Estimates for ideal, clean interfaces

## Co$_{2}$AlSi$_{2}$(0001) on a Hf$_{3}$AlN(010) substrate
ML-predicted r²SCAN+rVV10 results
interfacial work of separation: 4.19 J/m^2

## Ca(001) on NaCl(110) (rock salt structure)
ML-predicted r²SCAN+rVV10 results
remark: this method failed a lab check: a work of adhesion's change between two substrates
interfacial work of separation: 0.51 J/m^2

## Fm-3m Au(110) on Pnma CoB(210)
ML-predicted r²SCAN+rVV10 results
interfacial work of separation: 2.67 J/m^2

## TbZn(110) on an YNi$_{2}$(111) substrate
ML-predicted r²SCAN+rVV10 results
interfacial work of separation: 2.64 J/m^2

## Nb$_{3}$S$_{4}$(10$\bar{1}$0) on a zinc monoarsenide (010) substrate
ML-predicted r²SCAN+rVV10 results
remark: this method failed a lab check: work of separation
interfacial work of separation: 1.33 J/m^2

## TmMg(100) on a ruthenium aluminide (100) substrate
ML-predicted r²SCAN+rVV10 results
interfacial work of separation: 4.51 J/m^2

## dihafnium sulfide (0001) on a NbPd$_{3}$(112) substrate
ML-predicted r²SCAN+rVV10 results
interfacial work of separation: 4.28 J/m^2

## P63/mmc Co(10-10) on Pm-3m LuMg(111)
ML-predicted r²SCAN+rVV10 results
interfacial work of separation: 3.36 J/m^2

## orthorhombic strontium zirconate (001) on a Li$_{2}$AgSb(110) substrate
ML-predicted r²SCAN+rVV10 results
interfacial work of separation: 0.97 J/m^2

## Mo$_{3}$Ga(110) on an YAg(110) substrate
ML-predicted r²SCAN+rVV10 results
interfacial work of separation: 3.25 J/m^2

## yttrium hexaboride (111) on a ditantalum silicide (112) substrate
ML-predicted r²SCAN+rVV10 results
interfacial work of separation: 3.37 J/m^2

## titanium hydride (101) on a Mo$_{5}$Ge$_{3}$(101) substrate
ML-predicted r²SCAN+rVV10 results
interfacial work of separation: 2.92 J/m^2

## bcc tungsten(110) on a magnesium stannide (110) substrate
ML-predicted r²SCAN+rVV10 results
remark: this method failed a lab check: work of separation
interfacial work of separation: 2.57 J/m^2

## ZrIr$_{3}$(111) on a palladium monotelluride (0001) substrate
ML-predicted r²SCAN+rVV10 results
interfacial work of separation: 2.94 J/m^2

## trititanium aluminide (10$\bar{1}$0) on a LaPt$_{2}$(111) substrate
ML-predicted r²SCAN+rVV10 results
interfacial work of separation: 3.44 J/m^2

## Ti$_{8}$C$_{5}$(01$\bar{1}$5) on a titanium diboride (0001) substrate
ML-predicted r²SCAN+rVV10 results
interfacial work of separation: 4.78 J/m^2

## SrMg$_{2}$Bi$_{2}$(10$\bar{1}$1) on an Ag$_{2}$SiS$_{3}$(001) substrate
ML-predicted r²SCAN+rVV10 results
interfacial work of separation: 0.64 J/m^2

## dysprosium(10$\bar{1}$1) on a titanium silicon carbide (0001) substrate
ML-predicted r²SCAN+rVV10 results
interfacial work of separation: 3.66 J/m^2

## hafnium dihydride (101) on a BaAg$_{5}$(10$\bar{1}$0) substrate
ML-predicted r²SCAN+rVV10 results
interfacial work of separation: 1.58 J/m^2

## Nb$_{3}$Si$_{2}$(110) on an Ir$_{3}$Si(101) substrate
ML-predicted r²SCAN+rVV10 results
interfacial work of separation: 5.16 J/m^2

## SrMg$_{2}$Sb$_{2}$(0001) on a lead fluoride (110) substrate
ML-predicted r²SCAN+rVV10 results
interfacial work of separation: 0.97 J/m^2

## Ta$_{2}$GaC(0001) on a bismuth(0001) substrate
ML-predicted r²SCAN+rVV10 results
interfacial work of separation: 1.58 J/m^2

## Pm-3m NdHg(111) on P63/mmc Ru(0001)
ML-predicted r²SCAN+rVV10 results
interfacial work of separation: 3.14 J/m^2

## V$_{3}$S(110) on a BaAg$_{2}$(011) substrate
ML-predicted r²SCAN+rVV10 results
interfacial work of separation: 1.36 J/m^2